ML-r2SCAN, against HSE06's band edges predicts that O vacancy in La3SnO7 (Cmcm) has a defect's deepest level, from the nearer band edge of 0.54 eV.